Estimated by a model fitted to DFT

Si, Bi_Si–Cu_i complex by ML-HSE06 → binding energy (neutral pair from neutral constituents, energy cost of separating the pair) 0.31 eV
m-HfO2, Y_Hf–N_i complex by ML-predicted HSE06 → binding energy (Fermi energy at the conduction band edge, energy cost of separating the pair) -0.35 eV
theta-Al2O3, pair made of a sulfur dopant on an oxygen site and vanadium in an interstitial position by estimated HSE06 → binding energy (Fermi energy at mid-gap, energy cost of separating the pair) 0.13 eV
4H-SiC, Be_Si–Ni_C complex by estimated HSE06 → binding energy (Be_Si^{2-} + Ni_C^{+} → (Be_Si–Ni_C)^{-}, energy cost of separating the pair) 2.59 eV